Approximate values: calculated results with some random noise added.

Our approximate r2SCAN+rVV10 with HSE06 band edges estimate of the Schottky barrier to the conduction band for P4/mmm NbRu(101) on Pna21 BeSiN2(010) (remark: this method failed a lab check: a barrier's change between two metals on one substrate) is about 3.18 eV.
For a PdCu/aluminum arsenide (001) Schottky junction (remark: this method failed its lab check), approximate r2SCAN with HSE06 band edges gives the Schottky barrier to the valence band as about 1.4 eV.
In approximate DFT-r2SCAN, the solute-vacancy binding energy (positive = attractive) associated with W migration by the vacancy mechanism in Ta (Im-3m, bcc, on Ta's site, paired with a vacancy of Ta) is 0.04 eV.
For a defect pair of an O-on-F substitution and an Y-on-Ca substitution (O_{F}–Y_{Ca}) in cubic calcium difluoride (remark: the host may rearrange around O_F–Y_Ca(-2); the host may rearrange around Y_Ca(-1)), the binding energy of the complex (O_{F}′ + Y_{Ca}′ ⇌ (O_{F}–Y_{Ca})′′, positive means attraction) expected from approximate PBE0 is about -0.23 eV.
At the approximate DFT-HSE06 level, the metastable (−1/−2) thermodynamic transition level below the conduction band edge for a defect pair of an In-on-Sn substitution and a Na-on-Sn substitution (In_{Sn}–Na_{Sn}) in alpha-tin(II) oxide is 0.9 eV.
The entry for the platinum silicide (101) (Pnma)/lanthanum tantalate (100) (P21/c) contact (remark: this method failed a lab check: a barrier's change between two metals on one substrate) records the approximate r2SCAN+rVV10 with HSE06 band edges Schottky barrier to the conduction band as about 2.16 eV.
For a PtTe contact to lead iodide monolayer, the approximate r2SCAN+rVV10 energy per unit area to separate the interface into unrelaxed slabs is 0.46 J/m².
The approximate DFT-r2SCAN data give the Q (diffusion) for Ti-vacancy-assisted migration of Ti-site Si in hexagonal titanium (No. 194, hcp) as 3.15 eV.
In approximate DFT-HSE06, the migration energy barrier Em parallel to the (0 0 1) plane associated with As-vacancy-assisted migration of As-site P in tetragonal GaInAs2 (No. 115, ordered zinc-blende, +1 charge state) is about 2.69 eV.
We report the approximate r2SCAN+rVV10 with HSE06 band edges ΔEv (BiTeCl relative to HfS2) for HfS2 on BiTeCl (remark: this method failed a lab check: barrier for holes) as about -0.3 eV.
In the case of a vertical ZrSSe/Mo0.25W0.75Se2 heterostructure of monolayers (remark: this method failed a lab check: barrier for holes), the ΔEv (Mo0.25W0.75Se2 relative to ZrSSe) from approximate r2SCAN+rVV10 with HSE06 band edges is about 0.66 eV.
Within approximate DFT-HSE06, the binding energy of the complex (neutral pair from neutral constituents, positive means attraction) for a defect pair of a W-on-Mo substitution and a S vacancy (W_{Mo}–V_{S}) in 2H-moly disulfide comes to 0.03 eV.
